Predictions of a model fitted to DFT for materials that may not exist:

monoclinic HfTaTe4 (C2/m) | ML-r2SCAN+rVV10 | bulk modulus 33.0 GPa
monolayer ZrS3 on Ni(111) | ML-r2SCAN+rVV10 with HSE06 band edges (remark: this method failed a lab check) | electron barrier 0.25 eV
β-AlGaO3/β-AlIn0.25Ga0.75O3, strained to β-Al0.5Ga1.5O3 (010) | an ML model of a dielectric-dependent hybrid+SOC (remark: this method failed a lab check) | electron barrier from the first layer into the second -0.53 eV
monoclinic CaNdNiPaO6 (P2_1) | ML-r2SCAN+U, with HSE06's ε∞ | static permittivity 18.1
TiN(001) in contact with TiSi2(010) (C49 type) | ML-r2SCAN+rVV10 (remark: this method failed a lab check) | work of separation 1.67 J/m²
Al7Cr8NiIO22 (Pnma) | ML-r2SCAN+U (remark: without LO-TO splitting) | top optical phonon 836 cm⁻¹
triclinic Ba3PrGdBe3P2O6 (P-1) | ML-r2SCAN+rVV10 | mean lattice thermal conductivity with one isotope of each element at 300 K by the Boltzmann equation in r2SCAN 2.78 W/(m K)
AlTe2 (2L) | ML-r2SCAN+rVV10 (remark: this method failed a lab check) | work of separation 0.284 J/m²
rhombohedral Ti2NiP4Ir3 (R-3m) | ML-r2SCAN+rVV10, quasi-harmonic to first order | mean linear thermal expansion at 300 K by r2SCAN 8.5 10⁻⁶/K
tetragonal MgMnTe2 (1 0 1) (I-42d) | an ML model of the study of adsorption in HSE06+D4 (starting from r2SCAN+rVV10's structures) | adsorption energy of CO by HSE06+D4 -0.54 eV
Eu3TcO6 (R-3), (01-12) surface | ML-r2SCAN meta-GGA | surface energy 1.01 J/m²
monoclinic Cu5Ag2P3Se8S3 (P2/m) | ML-PBEsol+U | electronic permittivity 9.6